Approximate values from a learned model (not simulated directly):

LaN$_4$Ti (211) (Pbam) by ML-r2SCAN → O adsorption energy (r2SCAN) -1.2 eV